Estimates for ideal, clean interfaces

{"formula": "PdCu3(110) (Pm-3m) deposited on GeS(001) (Pnma)", "xc": "ML-estimated r2SCAN+rVV10", "remark": "this method failed a lab check: work of separation", "W_sep [J m-2]": 1.55}
{"formula": "Ti(0001) (P63/mmc) deposited on Ba2PCl(0001) (R-3m)", "xc": "ML-estimated r2SCAN+rVV10", "remark": "this method failed a lab check: work of separation", "W_sep [J m-2]": 1.07}
{"formula": "Mo2N(101) (I41/amd) deposited on Sr4As2O(001) (I4/mmm)", "xc": "ML-estimated r2SCAN+rVV10", "remark": "this method failed a lab check: work of separation", "W_sep [J m-2]": 1.92}
{"formula": "ZrO2(101) (P42/nmc) deposited on MgCl2(0001) (P-3m1)", "xc": "ML-estimated r2SCAN+rVV10", "W_sep [J m-2]": 0.34}
{"formula": "HoHg(111) (Pm-3m) deposited on CaCd2Sb2(0001) (P-3m1)", "xc": "ML-estimated r2SCAN+rVV10", "remark": "this method failed a lab check: work of separation", "W_sep [J m-2]": 1.74}
{"formula": "R-3m PtCoO2(0001) on P-3m1 Ta2C(0001)", "xc": "ML-estimated r2SCAN+rVV10", "W_sep [J m-2]": 7.47}
{"formula": "VB2(10-12) (P6/mmm) deposited on MgSiAs2(101) (I-42d)", "xc": "ML-estimated r2SCAN+rVV10", "remark": "this method failed a lab check: work of separation", "W_sep [J m-2]": 2.41}
{"formula": "SnO2(100) (P42/mnm) deposited on BaAgSb(10-12) (P63/mmc)", "xc": "ML-estimated r2SCAN+rVV10", "W_sep [J m-2]": 1.14}
{"formula": "CuS(0001) (P63/mmc) deposited on Pd3Sn(111) (Pm-3m)", "xc": "ML-estimated r2SCAN+rVV10", "W_sep [J m-2]": 1.66}
{"formula": "VC(001)/CuAu(101) interface", "xc": "ML-estimated r2SCAN+rVV10", "remark": "this method has passed no lab check, and failed one on pairs that react", "W_sep [J m-2]": 1.95}
{"formula": "Pm-3m TmTl(110) on Cmc21 Gd3GaO6(110)", "xc": "ML-estimated r2SCAN+rVV10", "remark": "this method failed a lab check: work of separation", "W_sep [J m-2]": 1.67}
{"formula": "Er(10-10) (P63/mmc) deposited on YB12(100) (Fm-3m)", "xc": "ML-estimated r2SCAN+rVV10", "W_sep [J m-2]": 3.94}
{"formula": "YGe3(010) (Cmcm) deposited on MoN(10-10) (P63mc)", "xc": "ML-estimated r2SCAN+rVV10", "W_sep [J m-2]": 2.65}
{"formula": "ThSe(100) (Fm-3m) deposited on V3B4(112) (Immm)", "xc": "ML-estimated r2SCAN+rVV10", "W_sep [J m-2]": 2.38}
{"formula": "TaIr3(100) (Pm-3m) deposited on Ba3As2O8(01-12) (R-3m)", "xc": "ML-estimated r2SCAN+rVV10", "remark": "this method failed a lab check: work of separation", "W_sep [J m-2]": 1.2}
{"formula": "CrSi2(10-10) (P6222) deposited on CaSe(100) (Fm-3m)", "xc": "ML-estimated r2SCAN+rVV10", "W_sep [J m-2]": 1.26}